Ga2 Si2 Ti2 Y3 (P2_1) | ML-DFT-r2SCAN | modulus of elasticity in shear: 59 GPa
C1 Ho2 N2 O2 (P-3m1) | ML-DFT-HSE06 | electronic part of the relative permittivity (εel): 3.66
Mg4 O12 Sn1 Te1 W1 (P-1) | ML-DFT-r2SCAN | electronic part of the relative permittivity at the r²SCAN level: 3.98
Cl6 Mn2 V1 (C2/m) | ML-r2SCAN+U+rVV10 | electron effective mass: 2.57 m_e
As1 B1 Si2 (I-42d), As vacancy hopping, path: the easiest | ML-r2SCAN on a learned potential's paths | migration barrier: 2.97 eV
amorphous Si61Ti17Hf14P8 oxide | ML-r2SCAN+rVV10 (remark: a learned potential made the glass) | energy of formation ΔEf: -3.07 eV atom⁻¹
Te6 W3 Y1 (P6_322), (0001) face | ML-RPBE | H adsorption energy (RPBE): -0.26 eV
LiNbGe (P4/nmm) | ML-r2SCAN+D4, from the Fermi surface | mean plasma frequency: 3.35 eV
RaPd2O3 (I41/amd) | ML-DFT-r2SCAN | effective mass of holes: 2.18 m_e
Cu1 Dy4 Lu1 O10 Y1 (C2/m) | ML-DFT-r2SCAN (remark: without LO-TO splitting) | highest-frequency Γ mode without LO–TO splitting: 642 cm^-1
Ca11 Ga4 In3 (Fm-3m), (110) face | ML-DFT-r2SCAN | vacuum work function: 3.07 eV
O4 Ta1 Y1 (P2/c), native Y interstitial | ML-DFT-HSE06 (remark: further charges may be stable) | E(0/−) - E_VBM: 5.11 eV
MgMn4Ta4Nb4O24 (P1), Ta migration by the vacancy mechanism, charge: 2, path: the easiest | ML-r2SCAN+U on a learned potential's paths | migration barrier: 2.90 eV
Ac1 Na2 O8 Pt2 Rh1 (Pnma), (210) face, from the bulk band edges | ML-DFT-HSE06 | E_vac − E_VBM: 5.43 eV
silicon lanthanum yttrium oxide glass (Si0.62La0.23Y0.15O1.81) | an ML model of a learned potential | density: 3.73 g/cc
CdZn3Te4 (P-43m), N on Te's site | ML-DFT-HSE06 (remark: further charges may be stable) | E(0/−) - E_VBM: 0.09 eV
V3Pt deposited on amorphous Al2O3 | ML-DFT-r2SCAN (remark: a learned potential made the glass; this method failed a lab check) | effective work function of the metal on the dielectric: 4.19 eV
orthorhombic GdScO3(001)/tetragonal BaSrTi2O6(110) [perovskite (100)] | ML-r2SCAN+rVV10 with HSE06 band edges (remark: 4f levels left out) | valence band offset Ev(GdScO3) − Ev(BaSrTi2O6): 0.16 eV
Cs1 Pu1 Te3 Zn1 (Cmcm), (100) face | ML-DFT-r2SCAN | surface energy per unit area: 0.34 J m⁻²
Ca4 La1 Mg5 (P4/mmm) | ML-DFT-r2SCAN | modulus of elasticity in shear: 16.7 GPa
Zn-Se-Ge glass (33 at.% Se and 17 at.% Ge, balance Zn) | ML-r2SCAN+rVV10 (remark: a learned potential made the glass) | energy of formation ΔEf: -0.38 eV atom⁻¹
InxGa1−xP (x = 0.5625)/InAs heterojunction (substrate: GaAs(001)) | ML-HSE06 with spin–orbit coupling (remark: this method failed a lab check) | valence band offset Ev(In0.5625Ga0.4375P) − Ev(InAs): -0.78 eV
Sr0.5Pb0.5Sn0.75Ti0.25O3/LaxY1−xScO3 (x = 0.5) heterojunction (substrate: KTaO3(001)) | an ML model of a dielectric-dependent hybrid with spin–orbit coupling (remark: this method failed a lab check) | conduction band offset Ec(La0.5Y0.5ScO3) − Ec(Sr0.5Pb0.5Sn0.75Ti0.25O3): 1.74 eV
I4/mmm Rb2HgO2(001) on Fm-3m PbF2(110), fit 4 | ML-r2SCAN+rVV10 (remark: this method failed a lab check) | W_sep: 0.39 J m⁻²
Ca2 Ni2 Si1 (Fdd2) | ML-DFT-r2SCAN | plasma frequency: 2.24 eV
CdGeAs2 (I-42d) | ML-r2SCAN+rVV10 | Tr(κL)/3 of the isotopically pure material at 300 K (BTE, r2SCAN functional): 7.0 W/mK
AlAs0.0625P0.9375/ZnS0.5Se0.4375Te0.0625 on GaAs(001) | ML-HSE06 with spin–orbit coupling (remark: this method failed a lab check) | valence band offset Ev(AlAs0.0625P0.9375) − Ev(ZnS0.5Se0.4375Te0.0625): 0.12 eV
aluminum tantalum oxide glass (Al0.68Ta0.32O1.82) | ML-DFT-r2SCAN (remark: a learned potential made the glass) | DC dielectric constant: 11.4
crystalline AgPt deposited on amorphous Al2O3, with 2 O/nm² at the interface | ML-DFT-r2SCAN (remark: a learned potential made the glass) | unrelaxed W_sep: 1.65 J m⁻²
tetragonal TaO2(100) grown on rhombohedral BaTiF6(01-12) | ML-r2SCAN+rVV10 (remark: this method failed a lab check) | W_sep: 1.01 J m⁻²
Ba2 C2 F3 O6 Y1 (Pbcn), S substituting for F | ML-r2SCAN with HSE06 band edges (remark: further charges may be stable) | E(0/−) - E_VBM: 2.66 eV
amorphous Ge29Se36Te35 | ML-DFT-r2SCAN (remark: a learned potential made the glass) | DC dielectric constant: 14.6